According to ML-r2SCAN+U, ordered Sn0.5Si2.5O4 (space group #119) (calculated at 300 K) has a median mean free path of heat carriers of 13.5 nm.
According to ML-DFT-r2SCAN, PtBeF6 (space group Pnma) has a cohesive energy per atom of 4.02 eV per atom.
According to ML-DFT-r2SCAN, Zr3AlZn14Cu5 (space group P4/mmm) has a CIELAB lightness of 78.7.
According to ML-DD-RSH-CAM, Ga on Tm's site in TmAgSe2 (space group P212121) (remark: further charges may be stable; 4f levels left out) has a (0/1-) defect level below the bottom of the conduction band of 0.77 eV.
According to ML-DFT-r2SCAN, Zn3IrTi2 (space group #69) has a slope of ln(magnetic moment) vs. ln(volume) of 2.67.
According to ML-r2SCAN+rVV10, SiB0.931C0.862N0.655 glass (ρ = 2.329 g/cm³) (remark: a learned potential made the glass; the potential biases the coordination) has a ⟨CN⟩ of 3.5.
At the ML-DFT-r2SCAN level, Ca3Pd6Bi5 (space group Immm) shows a volume-normalized absorption cross section of a small nanosphere in water (700–1350 nm) of 6.82 μm²/μm³.
According to ML-DFT-HSE06, VBaCsSe4 (space group #11) has a predicted smallest direct gap of 2.03 eV.
According to ML-r2SCAN+rVV10, AlAuSe2 (space group #162) has a ⟨ωph⟩ of 169 cm-1.
According to ML-DFT-r2SCAN, Hf2AlSc2N3 (space group #194) has a C13 of 93 GPa.
At the ML-r2SCAN+rVV10 level, GaSiAsSe (space group #160) shows a predicted smallest direct gap of 1.71 eV.
According to ML-DFT-r2SCAN, Rh21Ru3Nb4Mn4 (space group #1) has an interband contribution to ε2 at 0.75 eV of 100.
According to ML-r2SCAN+U+rVV10, CrRb4I6 (space group #188) has a theoretical minimum κL of 0.226 W/m-K.
At the ML-r2SCAN + spin-orbit coupling level, C12H17NO2S4 (space group #2) shows a spin-splitting coefficient αCB of 0.0000 eV Å.
According to ML-DFT-r2SCAN, Rh6Zn5Zr (space group #65) has a ρ × λ (worst axis) of 15.2 ×10⁻¹⁶ Ω m².
According to ML-DFT-r2SCAN, NbHf4Ge3 (space group #139) has a cohesive energy per atom of 6.10 eV per atom.